{"compound": "CsNa2Sc5Au", "space_group": "Fd-3m", "method": "ML-r2SCAN meta-GGA", "remark": "probably metallic, and in good metals electrons carry most of the heat", "lower limit of lattice thermal conductivity [W/(m K)]": 0.40}
{"compound": "Sc3Au2Pd4", "space_group": "C2/m", "method": "ML-r2SCAN meta-GGA", "remark": "probably metallic, and in good metals electrons carry most of the heat", "lower limit of lattice thermal conductivity [W/(m K)]": 0.72}
{"compound": "Sr4FeSi4Pt", "space_group": "C222", "method": "ML-r2SCAN meta-GGA", "remark": "probably metallic, and in good metals electrons carry most of the heat", "lower limit of lattice thermal conductivity [W/(m K)]": 0.64}
{"compound": "EuCdSi", "space_group": "P63mc", "method": "ML-r2SCAN meta-GGA", "remark": "probably metallic, and in good metals electrons carry most of the heat", "lower limit of lattice thermal conductivity [W/(m K)]": 0.57}
{"compound": "Ba2SrPd7B2", "space_group": "R-3m", "method": "ML-r2SCAN meta-GGA", "remark": "probably metallic, and in good metals electrons carry most of the heat", "lower limit of lattice thermal conductivity [W/(m K)]": 0.64}
{"compound": "C6H14AgClN2O4", "space_group": "P21/m", "method": "ML-r²SCAN+rVV10", "lower limit of lattice thermal conductivity [W/(m K)]": 0.9}
{"compound": "Ni4MnO5", "space_group": "R-3m", "method": "ML-r²SCAN+U", "lower limit of lattice thermal conductivity [W/(m K)]": 1.8}
{"compound": "Nb4AgN", "space_group": "Cmmm", "method": "ML-r2SCAN meta-GGA", "remark": "probably metallic, and in good metals electrons carry most of the heat", "lower limit of lattice thermal conductivity [W/(m K)]": 1.0}
{"compound": "Y4AlAs", "space_group": "P4/mcc", "method": "ML-r2SCAN meta-GGA", "remark": "probably metallic, and in good metals electrons carry most of the heat", "lower limit of lattice thermal conductivity [W/(m K)]": 0.63}
{"compound": "Mg7(PO4)2(OLi)8", "space_group": "P21/c", "method": "ML-r2SCAN meta-GGA", "lower limit of lattice thermal conductivity [W/(m K)]": 2.4}
{"compound": "VCrPd2", "space_group": "P4/mmm", "method": "ML-r2SCAN meta-GGA", "remark": "probably metallic, and in good metals electrons carry most of the heat", "lower limit of lattice thermal conductivity [W/(m K)]": 1.0}
{"compound": "BaAg3", "space_group": "Imma", "method": "ML-r2SCAN meta-GGA", "remark": "probably metallic, and in good metals electrons carry most of the heat", "lower limit of lattice thermal conductivity [W/(m K)]": 0.38}
{"compound": "Hf3Ca3CoSb2", "space_group": "P-62m", "method": "ML-r2SCAN meta-GGA", "remark": "probably metallic, and in good metals electrons carry most of the heat", "lower limit of lattice thermal conductivity [W/(m K)]": 0.60}
{"compound": "ordered LiSn0.5Ge0.5Se2", "space_group": "Pmn21", "method": "ML-r²SCAN+rVV10", "lower limit of lattice thermal conductivity [W/(m K)]": 0.44}
{"compound": "Hf5Mn4Ru", "space_group": "P4/mmm", "method": "ML-r2SCAN meta-GGA", "remark": "probably metallic, and in good metals electrons carry most of the heat", "lower limit of lattice thermal conductivity [W/(m K)]": 0.76}
{"compound": "MgAl2Se4", "space_group": "Fd-3m", "method": "ML-r2SCAN meta-GGA", "lower limit of lattice thermal conductivity [W/(m K)]": 0.74}
{"compound": "VCoLa", "space_group": "P63/mmc", "method": "ML-r2SCAN meta-GGA", "remark": "probably metallic, and in good metals electrons carry most of the heat", "lower limit of lattice thermal conductivity [W/(m K)]": 0.57}
{"compound": "MgZrF6", "space_group": "Fm-3m", "method": "ML-r2SCAN meta-GGA", "lower limit of lattice thermal conductivity [W/(m K)]": 1.2}
{"compound": "NaPdF6", "space_group": "Cc", "method": "ML-r2SCAN meta-GGA", "remark": "probably metallic, and in good metals electrons carry most of the heat", "lower limit of lattice thermal conductivity [W/(m K)]": 0.67}
{"compound": "Co2Bi3", "space_group": "R-3c", "method": "ML-r²SCAN+rVV10", "remark": "probably metallic, and in good metals electrons carry most of the heat", "lower limit of lattice thermal conductivity [W/(m K)]": 0.46}
{"compound": "Sr2Rh4Ga3Sb", "space_group": "P-4m2", "method": "ML-r2SCAN meta-GGA", "remark": "probably metallic, and in good metals electrons carry most of the heat", "lower limit of lattice thermal conductivity [W/(m K)]": 0.66}
{"compound": "BaThP2", "space_group": "Pmmm", "method": "ML-r²SCAN+rVV10", "lower limit of lattice thermal conductivity [W/(m K)]": 0.55}
{"compound": "SrMo2TeO9", "space_group": "P21", "method": "ML-r2SCAN meta-GGA", "lower limit of lattice thermal conductivity [W/(m K)]": 0.9}
{"compound": "Ca2MgZn6O9", "space_group": "P-4", "method": "ML-r2SCAN meta-GGA", "lower limit of lattice thermal conductivity [W/(m K)]": 1.1}
{"compound": "Co3CuSb4", "space_group": "P4/mmm", "method": "ML-r2SCAN meta-GGA", "remark": "probably metallic, and in good metals electrons carry most of the heat", "lower limit of lattice thermal conductivity [W/(m K)]": 0.79}
{"compound": "Sc4TiN5", "space_group": "I4/mmm", "method": "ML-r2SCAN meta-GGA", "remark": "probably metallic, and in good metals electrons carry most of the heat", "lower limit of lattice thermal conductivity [W/(m K)]": 2.6}
{"compound": "AlZnGa", "space_group": "Imm2", "method": "ML-r2SCAN meta-GGA", "remark": "probably metallic, and in good metals electrons carry most of the heat", "lower limit of lattice thermal conductivity [W/(m K)]": 0.71}
{"compound": "Ni23H27ClO4", "space_group": "P1", "method": "ML-r²SCAN+rVV10", "remark": "probably metallic, and in good metals electrons carry most of the heat", "lower limit of lattice thermal conductivity [W/(m K)]": 1.5}
{"compound": "Sr2NiRh4Sb3", "space_group": "P-4m2", "method": "ML-r2SCAN meta-GGA", "remark": "probably metallic, and in good metals electrons carry most of the heat", "lower limit of lattice thermal conductivity [W/(m K)]": 0.63}
{"compound": "La5Mn15Cu9Ni2Au5", "space_group": "Pmc21", "method": "ML-r2SCAN meta-GGA", "remark": "probably metallic, and in good metals electrons carry most of the heat", "lower limit of lattice thermal conductivity [W/(m K)]": 0.71}
{"compound": "In3FeNi13Sn3", "space_group": "Cmcm", "method": "ML-r2SCAN meta-GGA", "remark": "probably metallic, and in good metals electrons carry most of the heat", "lower limit of lattice thermal conductivity [W/(m K)]": 1.0}
{"compound": "ordered AuIn0.5Al0.5SeS", "space_group": "C2", "method": "ML-r2SCAN meta-GGA", "lower limit of lattice thermal conductivity [W/(m K)]": 0.37}